A fitted model's guesses (not simulated directly).

Q: What does ML-hybrid DFT (HSE06) give for O3TiTl2 [Pnma]?
A: The estimated band gap is 2.8 eV.

Q: What does ML-HSE06 with spin-orbit coupling where it matters, over all directions give for Mg3HgO4 [Pmn21]?
A: The mean electron effective mass is 0.4 m_e.

Task: estimate the ML-r2SCAN0 result for K3O5Tc [P212121].
Answer: static dielectric constant 7

Task: estimate the ML-DFT (r2SCAN) result for a-Ni-Co-Si (29 at.% Co and 8 at.% Si, balance Ni) (remark: a learned potential made the glass).
Answer: density 8.6 g/cm³

Task: estimate the ML-DFT (r2SCAN) result for LaCu2/α-Ga2O3(0001).
Answer: interface energy -3.6 J/m²

Task: estimate the ML-DFT (r2SCAN) result for Ag3Au9H6P2Sc5 [P-6].
Answer: formation energy -0.5 eV/atom

Task: estimate the ML-DFT (r2SCAN) result for He2CaZrF6 [I4/mmm].
Answer: hole mass 8 m_e

Q: What does ML-hybrid DFT (HSE06) give for Ba2Cs3H7 [I4/mmm]?
A: The estimated band gap is 3.1 eV.

Q: What does ML-r2SCAN+rVV10 give for melt-quenched amorphous zirconium hafnium strontium oxide (Zr0.63Hf0.24Sr0.13O1.87) (remark: a learned potential made the glass)?
A: The formation energy is -3.7 eV/atom.

Q: What does ML-r2SCAN with HSE06's shift give for amorphous Al79Zr21 oxynitride with 50% N (remark: a learned potential made the glass; this method failed a lab check)?
A: The estimated Tauc gap is 3.8 eV.

Task: estimate the ML-DFT (r2SCAN) result for melt-quenched amorphous Ge-As-Te (31 at.% As and 4 at.% Te, balance Ge) (remark: a learned potential made the glass).
Answer: static dielectric constant 23

Task: estimate the ML-DFT (r2SCAN) result for melt-quenched amorphous Si25La8.6Ta3.7O43.9N18.8 (remark: a learned potential made the glass).
Answer: formation energy -2.5 eV/atom